# A fitted model's guesses for real and hypothetical materials (not calculations)

We ran ML-r2SCAN+rVV10 on LiInSnO4 (space group Imma) and found that its hole mass is 2.67 mₑ.
We ran ML-DFT-r2SCAN on LaMgF5 (space group C2/c) and found that its hole mass is 7.1 mₑ.
When Ca1 Fr1 P1 (space group P4/nmm, No. 129) is calculated with ML-r2SCAN+rVV10, the hole mass is 1.92 mₑ.
We ran ML-r2SCAN+rVV10 on B12 H8 I2 O1 (space group P21/c, No. 14) and found that its hole mass is 5.6 mₑ.
When K1 S2 Si1 Te2 Y1 (space group C2, No. 5) is calculated with ML-HSE06 with spin-orbit coupling where it matters, averaged at 300 K, over all directions, the ⟨mh*⟩ (HSE06) is 0.66 mₑ.
We ran ML-r2SCAN+rVV10 on La2 O4 S1 Sc2 Se1 (space group C2/m, No. 12) and found that its hole mass is 0.87 mₑ.
We ran ML-r2SCAN+rVV10 on HgGaSeBr (space group P3m1) and found that its hole mass is 0.54 mₑ.
We ran ML-r2SCAN+rVV10 on Al4 B2 Ca1 Cd2 Te12 (space group Pmm2, No. 25) and found that its hole mass is 0.85 mₑ.
When Mg2 Ni1 S1 Se2 (space group Cmc21, No. 36) is calculated with ML-HSE06 + SOC, the hole mass is 2.47 mₑ.
We ran ML-DFT-r2SCAN on Rb2LaGdAs8O24 (space group Pccm) and found that its hole mass is 9.2 mₑ.
We ran ML-r2SCAN+U on Dy2 Mn1 O6 Pt1 (space group P21/c, No. 14) and found that its hole mass is 2.99 mₑ.
When Cl4 Cu1 Na1 Pb1 (space group Imma, No. 74) is calculated with ML-r2SCAN+U, the hole mass is 6.8 mₑ.
When CeHCl2 (space group P63/mmc) is calculated with ML-r2SCAN+rVV10, the hole mass is 33 mₑ.
We ran ML-r2SCAN+rVV10, without spin-orbit coupling, averaged at 300 K, over all directions on Mg3Zn2CdTe5S (space group P21/m) and found that its average effective mass of holes is 0.69 mₑ.
When Ba4LiMo3O12 (space group P-1) is calculated with ML-r2SCAN+U, the hole mass is 5.2 mₑ.
When KClO4·H2O (space group C2/c, No. 15) is calculated with ML-DFT-r2SCAN, the hole mass is 16.5 mₑ.
When Ba1 Ca1 Mo1 O6 Sr1 (space group F-43m, No. 216) is calculated with ML-DFT-r2SCAN, the hole mass is 2.39 mₑ.
We ran ML-r2SCAN+rVV10 on As2 Ba1 Sr2 (space group Ibam, No. 72) and found that its hole mass is 0.53 mₑ.
When F6 Sn1 Zn1 (space group R-3, No. 148) is calculated with ML-DFT-r2SCAN, the hole mass is 3.3 mₑ.
When Ca1 In2 O4 (space group Pnma, No. 62) is calculated with ML-HSE06 with spin-orbit coupling where it matters, averaged at 300 K, over all directions, the ⟨mh*⟩ (HSE06) is 3.4 mₑ.
We ran ML-DFT-r2SCAN on Ba2 Cs2 O3 (space group P21/c, No. 14) and found that its hole mass is 3.7 mₑ.
We ran ML-r2SCAN+rVV10 on As2 O15 Pb8 Te1 (space group C2/m, No. 12) and found that its hole mass is 3.00 mₑ.
We ran ML-r2SCAN+rVV10 on C8H8O4W (space group Aea2, No. 41) and found that its hole mass is 8.2 mₑ.
We ran ML-r2SCAN+rVV10 on Ca1 Cl2 I2 K2 (space group P1, No. 1) and found that its hole mass is 2.94 mₑ.